Learned estimates of DFT results for known or invented materials

With ML-r²SCAN, we obtain for TaMo$_{2}$C$_{2}$ in Pbcn a reflectance (550 nm) of 53.9 %.

With ML-r²SCAN, we obtain for Zr$_{3}$Al$_{3}$P in C2 a reflectance (550 nm) of 49.1 %.

With ML-r²SCAN, we obtain for SrMn6Sn6 in P6/mmm a reflectance (550 nm) of 54.3 %.

Calculations on Ag5Y in Cmmm with ML-r²SCAN yield a reflectance (550 nm) of 65.8 %.

With ML-r²SCAN, we obtain for Ti3MgN4 in Pm-3m a reflectance (550 nm) of 17.5 %.

Calculations on KPd3As2 in C2/m with ML-r²SCAN yield a reflectance (550 nm) of 47.7 %.

Calculations on Ca$_{2}$ScAg$_{3}$ in P4/mmm with ML-r²SCAN yield a reflectance (550 nm) of 54.4 %.

With ML-r²SCAN, we obtain for La$_{2}$Pt$_{4}$Zn$_{3}$Si in P$\bar{4}$m2 a reflectance (550 nm) of 51.5 %.